Crystal	Symmetry	Case	Theory	Result
CdAlNSe	R3m	neutral selenium vacancy, in the selenium-rich limit	ML-DFT-LDA	defect formation energy 1.5 eV
Rb2ZrBr8	C2/m	-	ML-r2SCAN+rVV10	electron band mass 2.6 m_0
YTc4Si	Cmcm	-	ML-r2SCAN meta-GGA	direction-averaged coefficient of linear thermal expansion (CLTE) at 300 K 7 ppm/K
Ba4NiMoO8	Cmmm	T = 300 K	ML-r2SCAN+U	isotopically pure lattice thermal conductivity 4 W/(m K)
Y2Co4Ag3SeS8	C2/m	-	ML-r2SCAN meta-GGA	shear modulus of elasticity 25 GPa
RbRhTe2	P-3m1	-	ML-r2SCAN+rVV10	predicted band gap E_g 0.6 eV
In3Ga9C8O8F44	P-1	-	ML-HSE06 hybrid DFT	predicted band gap E_g 5.2 eV
single-layer GeS/Ir(111) interface	-	-	ML-r2SCAN+rVV10	unrelaxed work of separation W_sep 2.2 J m⁻²